According to ML-r2SCAN shifted to the HSE06 gap, Br1 Cs6 P1 S5 in R3c, No. 161 has a refractive index along the c axis at 589 nm of 1.88.
At the ML-r2SCAN+rVV10 shifted to the HSE06 gap level, Sr2CaTe3 (strontium calcium telluride) in Pnma, No. 62 shows a refractive index along the c axis at 589 nm of 2.59.
At the ML-r2SCAN+rVV10 shifted to the HSE06 gap level, Ac2 O2 S3 Sr2 in C2/m, No. 12 shows a refractive index along the c axis at 589 nm of 2.17.
At the ML-r2SCAN shifted to the HSE06 gap level, Ca2SrPu2O7 in I4/mmm shows a refractive index along the c axis at 589 nm of 2.03.
According to ML-r2SCAN shifted to the HSE06 gap, Co1 I1 O6 Sr1 in P312, No. 149 has a refractive index along the c axis at 589 nm of 1.87.
According to ML-r2SCAN shifted to the HSE06 gap, Ba2 O6 Rh1 Sb1 in P21/c, No. 14 has a refractive index along the c axis at 589 nm of 2.54.
At the ML-r2SCAN+rVV10 shifted to the HSE06 gap level, C8H7N3O2 in P-1, No. 2 shows a refractive index along the c axis at 589 nm of 1.89.
At the ML-r2SCAN+rVV10 shifted to the HSE06 gap level, Cd4 Mg5 S4 Se6 Zn1 in Ima2, No. 46 shows a refractive index along the c axis at 589 nm of 2.35.
At the ML-r2SCAN shifted to the HSE06 gap level, F1 Lu7 O13 Zn3 in R3c, No. 161 shows a refractive index along the c axis at 589 nm of 1.89.
At the ML-r2SCAN shifted to the HSE06 gap level, FrLaF6 (francium lanthanum fluoride) in R-3, No. 148 shows a refractive index along the c axis at 589 nm of 1.64.
At the ML-r2SCAN+rVV10 shifted to the HSE06 gap level, Mg2BeCd3Sn6As12 in I-4 shows a refractive index along the c axis at 589 nm of 4.14.
At the ML-r2SCAN shifted to the HSE06 gap level, K2Pb(BrO3)2(NO3)2 in Pnnm shows a refractive index along the c axis at 589 nm of 1.78.
According to ML-r2SCAN+U shifted to the HSE06 gap, Mg6BaFeO8 in Cmmm has a refractive index along the c axis at 589 nm of 1.89.
According to ML-r2SCAN shifted to the HSE06 gap, Li2ReF6 (lithium rhenium fluoride) in P42/mnm, No. 136 has a refractive index along the c axis at 589 nm of 1.57.
According to ML-r2SCAN+rVV10 shifted to the HSE06 gap, TlI2 (thallium iodide) in P21/c, No. 14 has a refractive index along the c axis at 589 nm of 3.27.
At the ML-r2SCAN shifted to the HSE06 gap level, Ba11SnO12 (barium tin oxide) in Cm, No. 8 shows a refractive index along the c axis at 589 nm of 2.15.
At the ML-r2SCAN+U+rVV10 shifted to the HSE06 gap level, Cl21 K2 Mn2 Nb6 Rb1 in P-1, No. 2 shows a refractive index along the c axis at 589 nm of 2.16.
At the ML-r2SCAN+rVV10 shifted to the HSE06 gap level, Br1 I1 Sb2 Sr4 in R-3m, No. 166 shows a refractive index along the c axis at 589 nm of 2.99.
At the ML-r2SCAN shifted to the HSE06 gap level, CoAl3O6 in R-3 shows a refractive index along the c axis at 589 nm of 1.98.
At the ML-r2SCAN+U shifted to the HSE06 gap level, In2V2O7 in P-1 shows a refractive index along the c axis at 589 nm of 2.48.
According to ML-r2SCAN+rVV10 shifted to the HSE06 gap, As4 Be1 Hg1 Si2 in I-4, No. 82 has a refractive index along the c axis at 589 nm of 4.03.
According to ML-r2SCAN shifted to the HSE06 gap, La3ZnAlS7 (lanthanum zinc aluminum sulfide) in P63, No. 173 has a refractive index along the c axis at 589 nm of 2.53.
At the ML-r2SCAN shifted to the HSE06 gap with spin–orbit coupling level, NaSi3P4Pd2 in P21/c shows a refractive index along the c axis at 589 nm of 3.99.
At the ML-r2SCAN+rVV10 shifted to the HSE06 gap level, Cs3 Fe3 O4 Se3 Ta1 in Pnma, No. 62 shows a refractive index along the c axis at 589 nm of 2.08.